Surrogate-model predictions

surrogate r²SCAN+rVV10 predicts that Au(001) deposited on LaGaO3(100) (remark: this method failed a lab check: a work of adhesion's change between two substrates) has an interface separation energy of 0.99 J/m^2.
surrogate r²SCAN+rVV10 gives a tetragonal Pt2Si(101)/tetragonal Nb5Ge3(110) junction a work of separation per unit area of 3.62 J/m^2.
surrogate r²SCAN+rVV10 gives a hexagonal YSi2(10-10)/cubic Ta(110) junction a work of separation per unit area of 3.82 J/m^2.
surrogate r²SCAN+rVV10 predicts that a tetragonal Hf3Ge(110)/trigonal MgO2H2(0001) junction (remark: this method failed a lab check: work of separation) has a work of separation per unit area of 1.03 J/m^2.
surrogate r²SCAN+rVV10 predicts that I41md TaAs(103) on Fd-3m ZrW2(110) has a work of separation per unit area of 3.65 J/m^2.
surrogate r²SCAN+rVV10 gives Im-3m Fe(100) on Cmc21 Zn2PN3(100) (remark: this method failed a lab check: work of separation) a work of separation per unit area of 1.65 J/m^2.
surrogate r²SCAN+rVV10 gives a cubic Rh(110)/cubic TiPtSn(110) junction (remark: this method failed a lab check: work of separation) a work of separation per unit area of 4.16 J/m^2.
surrogate r²SCAN+rVV10 predicts that Ti(0001) on La-ended La2SiO5(010) (X1 oxyorthosilicate structure) (remark: this method failed a lab check: a work of adhesion's change between two substrates) has an interface separation energy of 1.84 J/m^2.
surrogate r²SCAN+rVV10 gives a hexagonal AuSn(10-11)/orthorhombic NiSb2(101) junction a work of separation per unit area of 1.35 J/m^2.
surrogate r²SCAN+rVV10 predicts that a tetragonal NbAs(001)/cubic LiTl(111) junction has a work of separation per unit area of 2.28 J/m^2.
surrogate r²SCAN+rVV10 gives Fm-3m Ag(111) on P2/c ScTaO4(010) (remark: this method failed a lab check: work of separation) a work of separation per unit area of 0.68 J/m^2.
surrogate r²SCAN+rVV10 predicts that a cubic SmRh(111)/cubic VTc(111) junction has a work of separation per unit area of 4.06 J/m^2.